Estimates, from a fitted model

For each compound: ML-estimated indentation hardness [gigapascals]; ML-estimated characteristic Debye temperature [kelvins]; ML-estimated enthalpy of formation [eV/atom]
Rb₀.₉₅Cs₀.₀₅Cl [#225] 0.115 164 -2.2
OSb₂Si₂ [#36] 4.23 229 -0.60
La0.24Ho2.76NbO7 8.8 434 -3.6
BaCa₂CuOSb₂ 3.39 255 -1.5
Sn₅V₆ 4.19 356 -0.16
Os0.92Te0.08 6.5 386 0.05
SrNi(CO3)2 3.97 478 -2.0
CuRhPdPt [Fm-3m] 1.68 296 -0.05
Hf₀.₅₁Nb₀.₄₉B₂ 18.9 757 -0.9
Cr5SiB2 15.4 697 -0.38
Bi₁.₃₇Sb₀.₅₅Pd₀.₉₉Pt₀.₀₁ 3.04 167 -0.29
Mn₂.₁₅Ir₄.₂Co₀.₈B₂ 7.3 315 -0.34
DyGe₂Ir₂ 5.7 262 -0.8
CaGeH₂S₄ 2.32 303 -0.9
I₅Ta 0.88 99.3 -0.47
Mg₂.₉Mn₀.₁Bi₁.₅Sb₀.₄₉Te₀.₀₁ 0.70 179 -0.37
Pt3.9Rh0.1 0.70 237 0.03
K₂S₃Zr 1.40 244 -1.7
Ag₅KO₃ 1.63 176 -0.43
Mg₂Se₅Tm₂ 2.98 243 -1.8
Ni₀.₈₈Hf₀.₁₂B₂ 21.6 709 -0.32
Ca2.99Sb2Y0.01 1.71 241 -1.1
Tm2Cr2C3 11.3 418 -0.47
Fe₂GeSe₄ 2.32 217 -0.38